ML estimates for materials that may not exist.

Calculations on a (310)-oriented LiRh$_{6}$B$_{3}$ surface (Cmc2$_{1}$) with ML-r2SCAN yield a work function of 4.53 eV. With ML-r2SCAN+rVV10, we obtain for a (010)-oriented Ba$_{5}$As$_{9}$ surface (Fdd2) a work function of 3.10 eV. Calculations on a (001)-oriented Mg$_{3}$Au$_{2}$ surface (I4/mmm) with ML-r2SCAN yield a work function of 3.59 eV. Calculations on a (10$\bar{1}$)-oriented BaFeO$_{3}$ surface (Pnma) with ML-r2SCAN yield a work function of 4.74 eV. With ML-r2SCAN+rVV10, we obtain for a (012)-oriented CdBiAs surface (Pmm2) a work function of 4.23 eV. With ML-r2SCAN, we obtain for a (0001)-oriented SrC$_{8}$ surface (P6$_{2}$22) a work function of 2.81 eV. Calculations on the (211) surface plane of Se (elemental selenium) (Pm$\bar{3}$m) with ML-r2SCAN+rVV10 yield a work function of 5.05 eV. With ML-r2SCAN+rVV10, we obtain for the (001) surface of AuSn2Te3 (Immm) a work function of 4.61 eV. Calculations on a (310)-oriented NdPt$_{3}$S$_{6}$ surface (Cmcm) with ML-r2SCAN+rVV10 yield a work function of 5.20 eV. Calculations on a (10$\bar{1}$4)-oriented V$_{2}$Be$_{3}$Ge surface (R$\bar{3}$m) with ML-r2SCAN yield a work function of 4.38 eV. Calculations on a (100)-oriented TmFePt$_{4}$ surface (F$\bar{4}$3m) with ML-r2SCAN yield a work function of 4.63 eV. With ML-r2SCAN, we obtain for a (001)-oriented Sc$_{3}$As$_{2}$ surface (Pnma) a work function of 3.46 eV. Calculations on the (010) surface of SrAl (Cmcm) with ML-r2SCAN yield a work function of 2.33 eV. Calculations on the (010) surface of W2ReVB3 (Cmcm) with ML-r2SCAN yield a work function of 4.79 eV. With ML-PBEsol, we obtain for the (210) surface of V5Bi4 (P41212) a work function of 4.24 eV. With ML-r2SCAN, we obtain for the (100) surface of TaNiB (Pnma) a work function of 4.24 eV.